Approximate values from a learned model for materials that may not exist (not simulated directly)

When ZnBe4O5 (P21) is calculated with ML-r2SCAN, the ΔE_f is -2.68 eV/atom.
When Na3Li3MnCl8 (R-3m) is calculated with ML-r²SCAN+U+rVV10, the electron effective mass m* is 3.6 mₑ.
We ran ML-r2SCAN on Ba4FeTl2S6F4 (Pc) and found that its effective hole mass is 9.1 mₑ.
We ran ML-r2SCAN on RbAl11O16(OH)2 (R-3m) and found that its ΔE_f is -3.05 eV/atom.
We ran ML-r²SCAN+rVV10 on RaSr5Se6 (C2/m) (remark: without LO-TO splitting) and found that its ω_max(Γ) is 175 cm^-1.
We ran ML-r²SCAN+rVV10 on LiSi3As3 (P63/m) and found that its effective hole mass is 0.71 mₑ.
We ran ML-r²SCAN+rVV10 on a Re (0001) coating on Zr-ended SrZrO3 (101) (orthorhombic perovskite type) (remark: this method failed a lab check) and found that its ideal work of separation is 1.59 J/m^2.
We ran ML-r²SCAN with HSE06 band edges on a substitutional antimony impurity at the oxygen site in CaSi2O5 (P-1) (remark: further charges may be stable) and found that its (0/−1) CTL above the VBM is 3.89 eV.
When C26H34Br4Rh2 (P-1) is calculated with ML-r²SCAN+rVV10, the predicted E_g is 2.24 eV.
When a film of HfIr3 on AlAs (110) is calculated with ML-r2SCAN, the interfacial energy γ is 0.81 J/m^2.
When BaNi2Si2 (Cmcm) is calculated with ML-r2SCAN (remark: without LO-TO splitting), the ω_max(Γ) is 419 cm^-1.
When Sc2MgPd5(001) (Pbam) is calculated with ML-r2SCAN, the surface energy is 1.59 J/m^2.
When La2MnMgO6 (P21/c) is calculated with ML-r²SCAN+U (remark: without LO-TO splitting), the ω_max(Γ) is 698 cm^-1.
We ran ML-r2SCAN on LiInP2Se7 (C2) and found that its electron effective mass m* is 0.69 mₑ.
We ran ML-r2SCAN on ordered Cs0.25Rb0.75Sc5S8 (Cm) and found that its static dielectric constant is 16.9.
When the junction between In0.25Ga0.75As0.75Sb0.25 and In0.4375Al0.5Ga0.0625As (substrate: InP(001)) is calculated with ML-HSE06 with spin–orbit coupling (remark: this method failed a lab check), the valence band discontinuity ΔE_v (positive if higher in In0.25Ga0.75As0.75Sb0.25) is 0.53 eV.
When amorphous Ta56C21Hf18Si5 oxide is calculated with ML-r²SCAN+rVV10 (remark: a learned potential made the glass), the density ρ is 6.69 g/cm^3.
When NbMgZn2 (F-43m) is calculated with ML-r2SCAN, the B_0 is 108 GPa.
When TiAl2(111) (Fm-3m) is calculated with ML-r2SCAN, the E_vac − E_F is 4.42 eV.
When a film of Lu on Si (001) is calculated with ML-r²SCAN with HSE06 band edges (remark: this method failed a lab check), the electron Schottky barrier is 0.05 eV.
When Sc2AuSb (P21/m) is calculated with ML-r2SCAN, the predicted E_g is 0.00 eV.
We ran ML-r²SCAN+rVV10 on non-crystalline barium zirconium aluminum oxide (Zr/(Ba+Zr+Al) = 0.19, Al/(Ba+Zr+Al) = 0.16) (remark: a learned potential made the glass) and found that its density ρ is 5.15 g/cm^3.
When In0.4375Ga0.5625As/Hg0.25Zn0.5Cd0.25S on InP(001) is calculated with ML-HSE06 with spin–orbit coupling (remark: this method failed a lab check), the valence band discontinuity ΔE_v (positive if higher in In0.4375Ga0.5625As) is 0.96 eV.
When the junction between GaAs0.5Sb0.5 and Al0.875Ga0.125As0.875Sb0.125 (substrate: AlP(001)) is calculated with ML-HSE06 with spin–orbit coupling (remark: this method failed a lab check), the valence band discontinuity ΔE_v (positive if higher in GaAs0.5Sb0.5) is 0.94 eV.
We ran ML-G0W0 with spin-orbit coupling on ordered Sc0.25Al0.75N (Pmn21) and found that its predicted E_g is 5.51 eV.
We ran ML-r2SCAN on cubic pyrochlore scandium pyrogermanate(211) and found that its ionisation energy is 6.46 eV.
We ran ML-RPBE on Rb3Y16InS16(211) (P4/m) and found that its *H2O adsorption energy ΔE from RPBE is -0.71 eV.
When LiBiO2 (P21/m) is calculated with ML-r²SCAN+D4, the B_0 is 42.1 GPa.
We ran ML-r²SCAN+rVV10 with HSE06 band edges on a Pbca PdSe2 (001)/P63/m Si3N4 (0001) junction and found that its valence band discontinuity ΔE_v (positive if higher in PdSe2) is 0.69 eV.
We ran ML-PBEsol on CsCl-type PrZn and found that its B_0 is 56 GPa.
We ran ML-HSE06 with spin–orbit coupling on the junction between InAs0.875P0.125 and In0.125Ga0.875As0.6875Sb0.3125 (substrate: GaAs(001)) (remark: this method failed a lab check) and found that its valence band discontinuity ΔE_v (positive if higher in InAs0.875P0.125) is -0.23 eV.
When LiAuSe2 (Pna21) is calculated with ML-r2SCAN, the ion-clamped dielectric constant (r²SCAN) is 8.3.